Surrogate-model predictions

| formula | system | functional | remark | (+2/0) CTL above the VBM [eV] |
|---|---|---|---|---|
| monoclinic HfO₂ | Nᵢ–Nᵢ center | ML-hybrid DFT (HSE06) | shallow levels aren't counted | 2.35 |